Machine-learning estimates (not first-principles results).

ML-DFT-r2SCAN gives a Co3Fe gate electrode on a-HfO2, interfacial oxygen 2 nm⁻² (remark: a learned potential made the glass; this method failed a lab check) an effective work function of 4.54 eV.
ML-r2SCAN+rVV10 gives the hexagonal C(0001)/V2O5(001) interface (remark: this method failed a lab check) a work of separation of 0.39 J/m².
ML-DFT-HSE06 gives LiPrSi2O6 [C2/c] an electronic permittivity of 2.83.
ML-DFT-HSE06 gives V3Nb4Ca9N3O22 [No. 1] a formation energy of -2.74 eV/atom.
an ML model of a dielectric-dependent hybrid with spin–orbit coupling gives the LaAlxLu1−xO3 (x = 0.75)/KNbO3 heterojunction, coherently strained to (001)-oriented Ba0.5Ca0.5Hf0.75Ge0.25O3 (remark: this method failed a lab check) a hole barrier from the first layer into the second of 0.05 eV.
ML-HSE06 with spin–orbit coupling predicts that the InP1−xSbx (x = 0.3125)/InxAl1−xSb (x = 0.25) heterojunction, coherently strained to (001)-oriented AlP (remark: this method failed a lab check) has a hole barrier from the first layer into the second of -0.29 eV.
ML-DFT-HSE06 gives C4H10N4O2 [C2/c] a predicted band gap of 5.73 eV.
ML-DFT-r2SCAN predicts that K2ThSi7Fe16 [No. 1] has a formation energy of -0.11 eV/atom.
ML-HSE06 with spin–orbit coupling gives the InP/InxGa1−xAs (x = 0.4375) heterojunction, coherently strained to (001)-oriented GaAs (remark: this method failed a lab check) an electron barrier from the first layer into the second of -0.19 eV.
ML-r2SCAN+rVV10 gives NaI4 [No. 12] a mean lattice thermal conductivity with one isotope of each element at 300 K by the Boltzmann equation in r2SCAN of 0.52 W/(m K).
ML-r2SCAN+rVV10 predicts that InSnLaOx glass (In:Sn:La = 70:15:15) (remark: a learned potential made the glass) has a density of 6.71 g/cm³.
ML-r2SCAN+rVV10 with HSE06 band edges predicts that Fm-3m DyH2(111) on Pna21 ZnGeN2(100) (remark: this method failed a lab check; 4f levels left out) has an electron barrier of 1.03 eV.
ML-DFT-r2SCAN predicts that Al9Ir3Ca2 [No. 15] has a formation energy of -0.79 eV/atom.
ML-HSE06 with spin–orbit coupling predicts that the Hg0.5Zn0.3125Mg0.1875Se/Hg0.1875Zn0.8125Se0.0625Te0.9375 heterojunction, coherently strained to (110)-oriented CdSe0.75Te0.25 (remark: this method failed a lab check) has an electron barrier from the first layer into the second of 1.15 eV.
ML-DFT-r2SCAN predicts that the (101) surface plane of AcSi3N5 [No. 19] (from the bulk band edges) has an ionization potential of 4.71 eV.
ML-r2SCAN+rVV10 gives Be4Mg2SeTe5 [No. 8] a formation energy of -0.67 eV/atom.
ML-r2SCAN+rVV10 predicts that Hf-Ca-O-N glass (cation ratio Hf:Ca = 80:20, N/(N+O) = 0.24) (remark: a learned potential made the glass) has a formation energy of -3.16 eV/atom.
ML-r2SCAN+rVV10 predicts that Si-Ca-Y-O-N glass (cation ratio Si:Ca:Y = 67:18:15, N/(N+O) = 0.41) (remark: a learned potential made the glass) has a density of 3.23 g/cm³.
ML-r2SCAN+U+rVV10 and HSE06 gives CrCl3 (chromium trichloride) [No. 148] an electronic permittivity of 3.73.
ML-r2SCAN+rVV10 gives K2InMgSn4 [P212121] a mean lattice thermal conductivity with one isotope of each element at 300 K by the Boltzmann equation in r2SCAN of 0.71 W/(m K).
ML-r2SCAN+rVV10 predicts that silicon tellurium oxide glass (Te/(Si+Te) = 0.28) (remark: a learned potential made the glass) has a density of 3.29 g/cm³.
ML-r2SCAN, quasi-harmonic to first order gives SnGe3Te6Se2 [No. 33] a mean linear thermal expansion at 300 K by r2SCAN of 14.4 10⁻⁶/K.
ML-DFT-r2SCAN gives Nd5Rb2Cs3Te10 [No. 7] (remark: 4f levels left out) a predicted band gap of 1.40 eV.
ML-DFT-HSE06 gives the (101) surface plane of Nb4Ti2CaN10 [No. 11] (from the bulk band edges) an ionization potential of 5.67 eV.